Surrogate-model predictions

ML-predicted r2SCAN gives interstitial Bi atoms [+3] in YOF (R-3m) (rhombohedral) a migration energy of 1.99 eV.
surrogate HSE06 predicts that Mg atom at an interstitial site in the 0 charge state in zinc-blende ZnTe has a migration barrier of 0.98 eV.